compound, symmetry, system, theory, remark, result
TiBaGdLaO6, "Pc, monoclinic", -, ML-r²SCAN+U, without LO-TO splitting, highest optical phonon frequency at Γ 723 1/cm
Bi(0001) bonded to rock salt-structured MgO(001), -, -, ML-r²SCAN+rVV10, this method failed a lab check, work of separation W_sep 0.31 J/m^2
In2TeS4, "I4/m, tetragonal", at 300 K, ML-r²SCAN+rVV10, -, monoisotopic lattice thermal conductivity 4.3 W m-1 K-1
MgCeTeO6, "P-31c, trigonal", vacant oxygen site, ML-DD-RSH-CAM, further charges may be stable, trap level E_t − E_v (0/-) 4.11 eV
Al5RhHf, "P4/mmm, tetragonal", -, ML-DFT (r2SCAN), -, modulus of rigidity 75 GPa
a-W0.55Hf0.2Al0.12Si0.13, -, -, ML-DFT (r2SCAN), a learned potential made the glass, ΔE_form 0.06 eV atom⁻¹
Ni9ZrSb2, "P4/mmm, tetragonal", (112) surface plane, ML-DFT (r2SCAN), -, work function φ 4.53 eV
Al5ZnIr6, "Cmmm, orthorhombic", -, ML-DFT (r2SCAN), -, estimated electronic band gap 0.00 eV
Sr2K3SbO6, "C2/m, monoclinic", -, ML-DFT (r2SCAN), -, r2SCAN electronic dielectric constant 3.14
Ge0.5Si0.5/In0.1875Ga0.8125As0.4375P0.5625 heterojunction grown on Si(001), -, -, ML-HSE06 with spin–orbit coupling, this method failed a lab check, valence-band edge of the first layer above that of the second layer 0.26 eV
K2RbOBr, "P4/mmm, tetragonal", -, ML-r²SCAN+rVV10, -, estimated electronic band gap 0.99 eV
Ag2CsPSe3S, "P21/c, monoclinic", (100) surface plane, ML-r²SCAN+rVV10, -, ionization potential 4.71 eV
amorphous Al93Sc7 oxide, -, -, ML-DFT (r2SCAN), a learned potential made the glass, energy of formation per atom -3.15 eV atom⁻¹
MoNi3V10Se9S19, "C2/m, monoclinic", -, ML-optB86b-vdW, -, estimated electronic band gap 0.00 eV
Ti(0001) on Ni2Si(210) (Co2Si structure), -, -, ML-r²SCAN+rVV10, this method failed a lab check, work of separation W_sep 4.67 J/m^2
Pd4S, "P-421c, tetragonal", (102) surface plane, ML-DFT (r2SCAN), -, specific surface energy 1.27 J/m^2